Estimates for ideal, clean interfaces

Task: estimate the estimated r2SCAN+rVV10 result for a R-3m NaYS2(0001)/Pm-3m KZnF3(100) stack.
Answer: work of separation 0.85 J/m²

Q: What does estimated r2SCAN+rVV10 give for a P42/mnm MgSb2O6(100)/Fm-3m NaBr(100) stack?
A: The work of separation is 0.36 J/m².

Task: estimate the estimated r2SCAN+rVV10 result for a Fm-3m LaTe(100)/Fm-3m LiCl(100) stack (remark: this method failed a lab check: work of separation).
Answer: work of separation 0.37 J/m²

Q: What does estimated r2SCAN+rVV10 give for a F-43m InAs(110)/I4/mmm La2O2Te(103) stack?
A: The work of separation is 0.57 J/m².

Task: estimate the estimated r2SCAN+rVV10 result for an I-43d Bi4Si3O12(110)/Ia-3 Ho2O3(110) stack.
Answer: work of separation 1.5 J/m²

Task: estimate the estimated r2SCAN+rVV10 result for a Fd-3m TiW(100) [bcc (100)]/F-43m ZrCoBi(110) stack (remark: this method failed a lab check: work of separation).
Answer: work of separation 3 J/m²

Q: What does estimated r2SCAN+rVV10 give for a Cmcm Pd3S(110)/Pnma Rb2ZnCl4(010) stack (remark: this method failed a lab check: work of separation)?
A: The work of separation is 0.58 J/m².

Task: estimate the estimated r2SCAN+rVV10 result for a P63/mmc RhTe(10-10)/R-3m Bi(0001) stack.
Answer: work of separation 0.45 J/m²

Q: What does estimated r2SCAN+rVV10 give for F-43m ScAuSn(110) on P63/mmc BN(0001)?
A: The work of separation is 0.38 J/m².

Task: estimate the estimated r2SCAN+rVV10 result for La(001) on SiO2(001) (α-cristobalite structure) (remark: this method failed a lab check: a work of adhesion's change between two substrates).
Answer: work of separation 2.93 J/m²

Q: What does estimated r2SCAN+rVV10 give for a P42/n Zr3Ge(100)/I41/a SrMoO4(001) stack (remark: this method failed a lab check: work of separation)?
A: The work of separation is 1.65 J/m².

Q: What does estimated r2SCAN+rVV10 give for a P4/mmm TiAl(001)/I-4 ZnGa2Se4(100) stack (remark: this method failed a lab check: work of separation)?
A: The work of separation is 2.48 J/m².

Q: What does estimated r2SCAN+rVV10 give for a P63/mmc Ti(0001)/Fm-3m K2Se(111) stack (remark: this method failed a lab check: work of separation)?
A: The work of separation is 0.72 J/m².

Task: estimate the estimated r2SCAN+rVV10 result for the TiAl(101)/B-terminated MoB2(0001) interface (remark: this method has passed no lab check, and failed one on pairs that react).
Answer: work of separation 4.57 J/m²

Task: estimate the estimated r2SCAN+rVV10 result for Fd-3m ZrMo2(110) on Fm-3m NaI(100) (remark: this method failed a lab check: work of separation).
Answer: work of separation 0.84 J/m²

Q: What does estimated r2SCAN+rVV10 give for a Cmcm HfGe2(001)/Fd-3m YRh2(100) stack?
A: The work of separation is 3.29 J/m².

Task: estimate the estimated r2SCAN+rVV10 result for a P4/mmm MnPt(001)/Fddd TiSi2(001) stack.
Answer: work of separation 3.65 J/m²

Task: estimate the estimated r2SCAN+rVV10 result for a P-3m1 PtSe2(0001)/Pbca ZnSb(001) stack (remark: this method failed a lab check: work of separation).
Answer: work of separation 0.32 J/m²

Task: estimate the estimated r2SCAN+rVV10 result for a C2/c Cu6Sn5(100)/Fm-3m Li2S(110) stack (remark: this method failed a lab check: work of separation).
Answer: work of separation 0.62 J/m²

Task: estimate the estimated r2SCAN+rVV10 result for an Im-3m W(111)/Pnma BaSi2O5(100) stack (remark: this method failed a lab check: work of separation).
Answer: work of separation 0.88 J/m²

Q: What does estimated r2SCAN+rVV10 give for P63/mmc Ti3Al(10-10) on P42/mnm MoO2(100)?
A: The work of separation is 4.21 J/m².

Task: estimate the estimated r2SCAN+rVV10 result for a R32 Ni3S2(10-11)/Fm-3m Cu(111) stack.
Answer: work of separation 1.95 J/m²

Q: What does estimated r2SCAN+rVV10 give for the Cr(110)/BaO-terminated BaTiO3(001) interface (remark: this method failed a lab check: a work of adhesion's change between two substrates)?
A: The work of separation is 0.88 J/m².

Task: estimate the estimated r2SCAN+rVV10 result for P-4m2 CdZnTe2(001) [zincblende (100)] on F-43m GaSb(110).
Answer: work of separation 0.33 J/m²

Task: estimate the estimated r2SCAN+rVV10 result for a Fd-3m LaRh2(110)/Pnma YAlO3(001) stack (remark: this method failed a lab check: work of separation).
Answer: work of separation 1.66 J/m²

Q: What does estimated r2SCAN+rVV10 give for a P63/mmc InSe(0001)/Fd-3m ZnFe2O4(111) stack?
A: The work of separation is 0.41 J/m².

Task: estimate the estimated r2SCAN+rVV10 result for a Pnma CoB(110)/P-3m1 ZrS2(0001) stack (remark: this method failed a lab check: work of separation).
Answer: work of separation 1.1 J/m²

Task: estimate the estimated r2SCAN+rVV10 result for a Pm-3n Mo3Ga(110)/Im-3 IrAs3(110) stack (remark: this method failed a lab check: work of separation).
Answer: work of separation 3.81 J/m²

Q: What does estimated r2SCAN+rVV10 give for P63/mmc Hf(0001) on Immm Ti3B4(001)?
A: The work of separation is 3.47 J/m².

Task: estimate the estimated r2SCAN+rVV10 result for an Im-3m W(111)/Fm-3m Na2S(111) stack (remark: this method failed a lab check: work of separation).
Answer: work of separation 1.59 J/m²

Q: What does estimated r2SCAN+rVV10 give for a P4/mmm TaRu(111)/Fm-3m CaF2(111) stack (remark: this method failed a lab check: work of separation)?
A: The work of separation is 0.95 J/m².

Q: What does estimated r2SCAN+rVV10 give for a R-3m Pt3Te4(0001)/Fm-3m Rb2S(111) stack (remark: this method failed a lab check: work of separation)?
A: The work of separation is 0.27 J/m².